Tl3Al3Ti4ZrO16 (space group P-42m, No. 111) by ML-DFT-r2SCAN -> rigidity modulus 28.2 GPa